Surrogate-model predictions

| compound | space group | system | method | result |
|---|---|---|---|---|
| ordered Hf0.5Zr0.5O2 | Pc, no. 7 | tungsten-for-zirconium substitution paired with an aluminum-for-zirconium substitution, ordered alloy | estimated HSE06 | binding energy for (Al_Zr–W_Zr)[2-] formed from Al_Zr[-] + W_Zr[-] (isolated defects minus complex) -0.06 eV |
| 4H-silicon carbide | P63mc, no. 186 | interstitial potassium paired with a magnesium-for-silicon substitution | ML-estimated HSE06 | binding energy for neutral defects (isolated defects minus complex) 3.46 eV |
| alpha-quartz silica | - | rhenium-for-silicon substitution paired with a bromine-for-oxygen substitution | ML-predicted HSE06 | binding energy for (Br_O–Re_Si)[0] formed from Br_O[0] + Re_Si[0] (isolated defects minus complex) 2.2 eV |
| diamond-cubic germanium | Fd-3m, no. 227 | interstitial sodium paired with a substitutional zinc dopant | ML-predicted HSE06 | binding energy for (Zn_Ge–Na_i)[-] formed from Zn_Ge[2-] + Na_i[+] (isolated defects minus complex) 0.71 eV |
| hafnia (HfO2) | Pca21, no. 29 | interstitial cobalt paired with a lithium-for-hafnium substitution | estimated HSE06 | binding energy for neutral defects (isolated defects minus complex) 7.71 eV |
| zincite (zinc oxide) | - | silicon-for-zinc substitution paired with a calcium-for-zinc substitution | ML-predicted HSE06 | binding energy for (Ca_Zn–Si_Zn)[2+] formed from Ca_Zn[0] + Si_Zn[2+] (isolated defects minus complex) 0.14 eV |
| diamond cubic silicon | - | substitutional bismuth dopant paired with a substitutional aluminum dopant | ML-predicted HSE06 | binding energy for (Al_Si–Bi_Si)[0] formed from Al_Si[-] + Bi_Si[+] (isolated defects minus complex) 0.67 eV |
| wurtzite beryllium oxide | - | interstitial nitrogen paired with an indium-for-beryllium substitution | ML-predicted HSE06 | binding energy for (In_Be–N_i)[2-] formed from In_Be[-] + N_i[-] (isolated defects minus complex) 2.65 eV |
| wurtzite gallium nitride | - | tin-for-gallium substitution paired with a lithium-for-gallium substitution | ML-HSE06 | binding energy for (Li_Ga–Sn_Ga)[+] formed from Li_Ga[0] + Sn_Ga[+] (isolated defects minus complex) 0.26 eV |
| zinc-blende gallium phosphide | F-43m, no. 216 | interstitial beryllium paired with a phosphorus vacancy | ML-estimated HSE06 | binding energy for Fermi energy at the conduction band edge (isolated defects minus complex) 1.72 eV |
| IGZO (InGaZnO4) | P2/m, no. 10 | silicon-for-indium substitution paired with a magnesium-for-zinc substitution, ordered alloy | ML-HSE06 | binding energy for (Mg_Zn–Si_In)[+] formed from Mg_Zn[0] + Si_In[+] (isolated defects minus complex) 0.08 eV |
| wurtzite AlN | P63mc | Fe on Al's site next to Ti on Al's site | estimated HSE06 | binding energy for (Fe_Al–Ti_Al)[+] formed from Fe_Al[0] + Ti_Al[+] (isolated defects minus complex) 0.05 eV |